Machine-learning estimates for known or invented materials (not first-principles results):

Calculations on KPrMnO3 (Cmcm, No. 63) with ML-r²SCAN+U (remark: 4f moments left out) yield a max. atomic-sphere spin moment ms of 3.85 μB.
Calculations on Ba6La15Ta6Sn2O46 (C2/m, No. 12) with ML-r²SCAN and HSE06 yield an absolute infrared intensity of the most intense band of 4462 km/mol.
With ML-DFT-r2SCAN, we obtain for YbBa2 (P63/mmc, No. 194) a vibrational free energy at 298 K of -100 meV/atom.
With ML-r²SCAN with HSE06 band edges, we obtain for Ta vacancy in AlTaO4 (P2/c) (in the growth that favours it most) (remark: further charges may be stable) a formation energy at the VBM for charge state +2 of 5.65 eV.
Calculations on Bi4Te5Se (C2/m, No. 12) with ML-r²SCAN+rVV10 yield a maximum phonon gap of 0 cm⁻¹.
With ML-DFT-r2SCAN, we obtain for RbSmHP3O10 (P-1, No. 2) (300 K) an upper cut-off frequency enclosing 50% of the integrated spectral thermal conductivity κ(ω) of 41.2 cm⁻¹.
Calculations on Ca2AlH7 (C2/c, No. 15) with ML-r²SCAN shifted to the HSE06 gap yield an Abbe number of 19.3.
Calculations on GaSn2Bi (P4/mmm, No. 123) with ML-r²SCAN+rVV10 yield a spectral reflectance R(λ) at 450 nm of 82.6 %.